Machine-learning estimates.

When orthorhombic Ca2Pt2Zn (space group Immm, #71) is calculated with ML-DFT-r2SCAN, the cohesive energy with spin-orbit coupling is 4.12 eV/atom.
We ran ML-r²SCAN+rVV10 on orthorhombic Rb2BaInBi2 (space group Pmc21, #26) and found that its cohesive energy with spin-orbit coupling is 2.39 eV/atom.
We ran ML-DFT-r2SCAN on tetragonal ReRh6Zn (space group P4/mmm, #123) and found that its cohesive energy with spin-orbit coupling is 5.17 eV/atom.
We ran ML-r²SCAN+rVV10 on KNaPb2Cl6 (space group R3) and found that its cohesive energy with spin-orbit coupling is 3.00 eV/atom.
When In3Ga4Ag3Ir8Pt4 (space group I-4m2) is calculated with ML-DFT-r2SCAN, the cohesive energy with spin-orbit coupling is 4.74 eV/atom.
When rhombohedral Tl3Na3SnI8 (space group R-3m, #166) is calculated with ML-r²SCAN+rVV10, the cohesive energy with spin-orbit coupling is 2.35 eV/atom.
We ran ML-DFT-r2SCAN on hexagonal Ra6Li3Bi3Ir2C18O4 (space group P-6m2, #187) and found that its cohesive energy with spin-orbit coupling is 5.73 eV/atom.
When hexagonal Al3Co2Ga4 (space group P-6, #174) is calculated with ML-DFT-r2SCAN, the cohesive energy with spin-orbit coupling is 3.62 eV/atom.
We ran ML-DFT-r2SCAN on monoclinic Cs2SnW3O12 (space group C2, #5) and found that its cohesive energy with spin-orbit coupling is 5.75 eV/atom.
We ran ML-r²SCAN+rVV10 on monoclinic In2HfI4F2 (space group C2/m, #12) and found that its cohesive energy with spin-orbit coupling is 3.54 eV/atom.
When tetragonal LuPdSb2 (space group P4/nmm, #129) is calculated with ML-DFT-r2SCAN, the cohesive energy with spin-orbit coupling is 4.08 eV/atom.
When orthorhombic Ti2Cr3Ge4 (space group Pnma, #62) is calculated with ML-DFT-r2SCAN, the cohesive energy with spin-orbit coupling is 4.20 eV/atom.
We ran ML-DFT-r2SCAN on orthorhombic VRhCr14 (space group Cmmm, #65) and found that its cohesive energy with spin-orbit coupling is 3.69 eV/atom.
We ran ML-r²SCAN+rVV10 on monoclinic Sn6Sb2AsTe3 (space group C2/m, #12) and found that its cohesive energy with spin-orbit coupling is 2.99 eV/atom.
When orthorhombic MgCu5Al7 (space group Imm2, #44) is calculated with ML-DFT-r2SCAN, the cohesive energy with spin-orbit coupling is 3.70 eV/atom.
When monoclinic LaHf5 (space group Cm, #8) is calculated with ML-DFT-r2SCAN, the cohesive energy with spin-orbit coupling is 5.60 eV/atom.